Surrogate-model predictions for possibly hypothetical materials (not first-principles results).

amorphous Nb86W14 oxide was studied in ML-r²SCAN (remark: a learned potential made the glass), where its static dielectric constant equals 20.9.
Within ML-r²SCAN, amorphous 17.3Al2O3·33.3SiO2·16B2O3·33.3ZrO2 (remark: a learned potential made the glass) is found to have a static dielectric constant of 8.3.
Within ML-r²SCAN, amorphous Y0.74La0.26O1.369N0.087 (remark: a learned potential made the glass) is found to have a static dielectric constant of 20.9.
Within ML-r²SCAN, amorphous 55ZrO2·17La2O3·28.1HfO2 (remark: a learned potential made the glass) is found to have a static dielectric constant of 23.3.
Within ML-r²SCAN, amorphous Hf59Li41 oxynitride with 39% N (remark: a learned potential made the glass) is found to have a static dielectric constant of 18.9.
Within ML-r²SCAN, amorphous Ge19Sb37Te44 (remark: a learned potential made the glass) is found to have a static dielectric constant of 41.2.
Within ML-r²SCAN, amorphous Pb64Ta28Bi8 oxide (remark: a learned potential made the glass) is found to have a static dielectric constant of 22.3.
Within ML-r²SCAN, amorphous Hf59Zr24Ti17 oxynitride with 50% N (remark: a learned potential made the glass) is found to have a static dielectric constant of 27.6.
Within ML-r²SCAN, amorphous Si91W9 oxynitride with 20% N (remark: a learned potential made the glass) is found to have a static dielectric constant of 5.21.
Within ML-r²SCAN, amorphous Ag18Si9Sb14Se59 (remark: a learned potential made the glass) is found to have a static dielectric constant of 18.4.
amorphous (La2O3)0.653(GeO2)0.182(HfO2)0.165 was studied in ML-r²SCAN (remark: a learned potential made the glass), where its static dielectric constant equals 23.8.
amorphous In22Te12Se66 was studied in ML-r²SCAN (remark: a learned potential made the glass), where its static dielectric constant equals 19.6.
amorphous As18Si12Sb12Te58 was studied in ML-r²SCAN (remark: a learned potential made the glass), where its static dielectric constant equals 22.5.
Within ML-r²SCAN, amorphous Al43N50H7 (density 2.543 g/cm³) (remark: a learned potential made the glass) is found to have a static dielectric constant of 7.9.
Within ML-r²SCAN, amorphous 63HfO2·19.9Ta2O5·17.1Y2O3 (remark: a learned potential made the glass) is found to have a static dielectric constant of 19.4.
Within ML-r²SCAN, amorphous Ge21As53Te26 (remark: a learned potential made the glass) is found to have a static dielectric constant of 19.9.
amorphous Zr64B5N31 (density 2.334 g/cm³) was studied in ML-r²SCAN (remark: a learned potential made the glass), where its static dielectric constant equals 17.5.
amorphous Si15Se41S44 was studied in ML-r²SCAN (remark: a learned potential made the glass), where its static dielectric constant equals 5.53.
amorphous 70.3ZrO2·21.6SiO2·8.1Nb2O5 was studied in ML-r²SCAN (remark: a learned potential made the glass), where its static dielectric constant equals 18.2.
amorphous Fe51Y30Si19 oxide was studied in ML-r²SCAN (remark: a learned potential made the glass), where its static dielectric constant equals 13.6.
Within ML-r²SCAN, amorphous Sb37As9W43S11 (remark: a learned potential made the glass) is found to have a static dielectric constant of 22.4.
amorphous 28.2Ga2O3·50SnO2·21.8ZrO2 was studied in ML-r²SCAN (remark: a learned potential made the glass), where its static dielectric constant equals 14.5.
amorphous 63.2SiO2·29ZrO2·3.6Al2O3·4.1SrO was studied in ML-r²SCAN (remark: a learned potential made the glass), where its static dielectric constant equals 7.6.
amorphous Si0.93B0.07O1.766N0.133 was studied in ML-r²SCAN (remark: a learned potential made the glass), where its static dielectric constant equals 3.99.
Within ML-r²SCAN, amorphous Si26Sb19Se55 (remark: a learned potential made the glass) is found to have a static dielectric constant of 10.1.
Within ML-r²SCAN, amorphous In84Zr9W7 oxide (remark: a learned potential made the glass) is found to have a static dielectric constant of 17.9.
amorphous Al58Co8Te34 was studied in ML-r²SCAN (remark: a learned potential made the glass), where its static dielectric constant equals 14.2.
amorphous Hf0.93Ge0.07O0.979N0.68 was studied in ML-r²SCAN (remark: a learned potential made the glass), where its static dielectric constant equals 23.2.
amorphous As26B47Te20S7 was studied in ML-r²SCAN (remark: a learned potential made the glass), where its static dielectric constant equals 14.4.
amorphous Te17Sb6Se77 was studied in ML-r²SCAN (remark: a learned potential made the glass), where its static dielectric constant equals 15.8.
Within ML-r²SCAN, amorphous 64HfO2·14.3Al2O3·11.4PbO·10.3SrO (remark: a learned potential made the glass) is found to have a static dielectric constant of 16.4.
Within ML-r²SCAN, amorphous Al25Sn25Se50 (at.%) (remark: a learned potential made the glass) is found to have a static dielectric constant of 17.5.